Q: What does ML-r2SCAN give for WGe2 on ZnSe(001)?
A: The interfacial energy γ is 1.43 J/m².

Q: What does ML-r2SCAN give for Sc8Zr4In in C2/m, #12?
A: The predicted energy gap is 0.00 eV.

Task: estimate the ML-r2SCAN result for Ca3Ag3Au2 in Cmcm.
Answer: plasma energy ħω_p 3.78 eV

Q: What does ML-r2SCAN and r2SCAN+rVV10 give for BiRh3S6 in P-31c?
A: The optical dielectric constant is 18.3.

Q: What does ML-r2SCAN give for La2PtO5 in P4_2/m, #84?
A: The electron effective mass m* is 2.9 m₀.

Task: estimate the ML-r2SCAN result for HfO2 with a crystalline HfRuN2 overlayer (remark: a learned potential made the glass; this method failed a lab check).
Answer: EWF 4.00 eV

Q: What does ML-HSE06+D3 give for the point defect V_O^{×} in TlBi4In6GaO18 in Pm, #6 (O-rich conditions)?
A: The defect formation energy is 1.90 eV.

Task: estimate the ML-r2SCAN result for Rb2TcN3 in Cmc2_1, #36.
Answer: electron effective mass m* 1.25 m₀

Task: estimate the ML-HSE06 + SOC result for InAs0.8125P0.1875/In0.375Al0.25Ga0.375Sb, (001) orientation, at the in-plane lattice constant of InAs (remark: this method failed a lab check).
Answer: conduction-band edge of In0.375Al0.25Ga0.375Sb above that of InAs0.8125P0.1875 0.98 eV

Q: What does ML-r2SCAN+rVV10 with HSE06 band edges give for a rhombohedral Bi4Se3 (0001) contact on Bi2SeO6 (111) [Cmce] (remark: this method failed a lab check)?
A: The φ_Bn is 0.22 eV.

Task: estimate the ML-HSE06 on a learned potential's paths result for Ag vacancy (V_Ag) diffusion in Ag2InAlTe4 in Pc, #7 (ion charge: 1, path: the easiest).
Answer: migration barrier E_m 0.64 eV

Q: What does ML-HSE06+D3 give for InYTe in R-3m, #166?
A: The predicted energy gap is 0.00 eV.

Q: What does ML-r2SCAN+rVV10 give for CsAgBrI in P4/nmm, #129?
A: The E_f is -1.15 eV per atom.

Task: estimate the ML-HSE06 result for InGa(BO3)2 in C2.
Answer: predicted energy gap 4.79 eV

Task: estimate the ML-r2SCAN+rVV10 result for CaInBS4 in C2/m, #12 (remark: without LO-TO splitting).
Answer: top zone-centre optical mode 833 cm^-1

Task: estimate the ML-r2SCAN and r2SCAN+rVV10 result for Ge5Te2Se3S4 in P1, #1.
Answer: static k value 8.7

Task: estimate the ML-r2SCAN result for Mg2Nb5Ir5Zn3Sb2 in Imm2.
Answer: predicted energy gap 0.49 eV

Task: estimate the ML-r2SCAN+rVV10 result for CoSn2SbSe4 in P2/m.
Answer: plasma energy ħω_p 1.64 eV

Task: estimate the ML-r2SCAN with HSE06's shift result for amorphous Si93Mg7 oxynitride with 16% N (remark: a learned potential made the glass; this method failed a lab check).
Answer: predicted Tauc-plot optical bandgap 6.03 eV

Task: estimate the ML-r2SCAN result for Bi5Sb2As3O20 in P2_1, #4.
Answer: ε_∞ (r2SCAN) 4.61

Q: What does ML-r2SCAN give for a dilute Se solute in Ti in Im-3m?
A: The solution energy referenced to the solute's elemental chemical potential is -1.38 eV.

Task: estimate the ML-r2SCAN result for PrNiGe3 in I4mm, #107.
Answer: bulk modulus B 101 GPa

Q: What does ML-HSE06 give for GdCrIrO6 in Cc, #9?
A: The predicted energy gap is 1.48 eV.

Q: What does ML-r2SCAN+rVV10 with HSE06 band edges give for monolayer MoSi2N4 on Ga(010) (remark: this method failed a lab check)?
A: The φ_Bn is 0.79 eV.